compound  space group  functional  stiffness coefficient c44 [GPa]
Cs2ZnSi12  Pca21, orthorhombic  ML-r²SCAN  45.5